Output of a DFT surrogate for possibly hypothetical materials (not first-principles results)

| Formula | Symmetry | System | Theory | Remark | Result |
|---|---|---|---|---|---|
| monoclinic Co8Pt3 | C2/m | - | ML-r2SCAN+rVV10 | - | estimated energy band gap 0.00 eV |
| non-crystalline Si-Te-Ti-O (cation ratio Si:Te:Ti = 53:26:21) | - | - | ML-r2SCAN+rVV10 | a learned potential made the glass | ρ 3.41 g cm⁻³ |
| Ga0.125Al0.875Sb–In0.9375Ga0.0625As0.1875P0.8125 heterointerface, strained to GaP (001) | - | - | ML-HSE06 + SOC | this method failed a lab check | ΔEv (Al0.875Ga0.125Sb relative to In0.9375Ga0.0625As0.1875P0.8125) 0.96 eV |
| HfN (100)/monolayer TiS3 contact | - | - | ML-r2SCAN+rVV10 with HSE06 band edges | this method failed a lab check | n-type barrier height 0.07 eV |
| trigonal Hf6Zr15Ti4N20 | P-3m1 | - | ML-DFT-r2SCAN | - | estimated energy band gap 0.00 eV |
| C12H23Al2NO | P-1 | H migration by the vacancy mechanism, charge: 2, path: the easiest | ML-r2SCAN+rVV10 on a learned potential's paths | - | migration energy ΔEm 0.64 eV |
| SnSr4Se5 | C2/m | - | ML-DFT-r2SCAN | - | G 27.5 GPa |
| hexagonal yttrium disilicide | P63/mmc | - | ML-DFT-r2SCAN | - | intrinsic resistivity at 300 K 22.9 μΩ cm |
| Zr5Si3/3C-SiC (100) stack | - | - | ML-r2SCAN with HSE06 band edges | this method failed a lab check | n-type barrier height 0.42 eV |
| cubic Sr2GaSbO6(111) surface | Fm-3m | from the bulk band edges | ML-DFT-r2SCAN | - | E_vac − E_VBM 5.07 eV |
| tetragonal NaLi3PbO4 | I41/a | Na vacancy | ML-DD-RSH-CAM | further charges may be stable | (0/-1) thermodynamic transition level above the valence band edge 2.12 eV |
| rhombohedral SrNi2(PO4)2 | R-3 | - | ML-r2SCAN+U | without LO-TO splitting | highest Γ-point phonon frequency 1139 cm⁻¹ |
| non-crystalline Te-As-Se (37 at.% As and 10 at.% Se, balance Te) | - | - | ML-DFT-HSE06 | a learned potential made the glass | estimated bandgap energy with band tails omitted 1.40 eV |
| monoclinic Gd4S5 | C2 | - | ML-DFT-r2SCAN | - | estimated energy band gap 0.00 eV |
| GeN0.8O0.8 deposited on GaN | - | - | ML-r2SCAN with hybrid band edges | a learned potential made the glass; this method failed a lab check | ΔEc (Ge1O0.8N0.8 relative to GaN) 0.55 eV |
| Pm-3m LuPd(110) on Fm-3m Li2Se(111) | - | - | ML-r2SCAN+rVV10 with HSE06 band edges | this method failed a lab check | n-type barrier height 0.91 eV |
| monoclinic Ag3Bi8S13 | C2/m | - | ML-PBEsol + SOC | - | intrinsic resistivity at 300 K 158 μΩ cm |
| non-crystalline Se-In-Ge (22 at.% In and 14 at.% Ge, balance Se) | - | - | ML-DFT-r2SCAN | a learned potential made the glass | low-frequency dielectric constant 14.0 |
| a-SiO2/a-HfO2 (oxide layer: 75% V + 25% Sc) | - | - | ML-DFT-r2SCAN | a learned potential made the glass; this method failed a lab check; the HfO2 is largely crystalline | threshold voltage shift -0.181 V |
| P63/mmc Zr (10-11)/Fm-3m K2SnCl6 (111) junction, lattice match 3 | - | - | ML-r2SCAN+rVV10 | this method failed a lab check | W_sep 2.45 J m⁻² |
| non-crystalline lanthanum aluminum silicon oxide (Al/(La+Al+Si) = 0.22, Si/(La+Al+Si) = 0.22) | - | - | ML-DFT-r2SCAN | a learned potential made the glass | formation energy per atom (ΔEf) -3.45 eV per atom |
| R-3m SmSI (0001) on P213 RuSi (100) | - | - | ML-r2SCAN+rVV10 with HSE06 band edges | 4f levels left out | ΔEv (SmSI relative to RuSi) -2.13 eV |
| tetragonal ZnNiO2(112) surface | I41/amd | from the bulk band edges | ML-DFT-HSE06 | - | E_vac − E_VBM 6.17 eV |
| P-6m2 NbN (10-10) on a R-3m LaCuO2 (01-12) substrate | - | - | ML-r2SCAN+rVV10 with HSE06 band edges | this method failed a lab check | n-type barrier height 2.47 eV |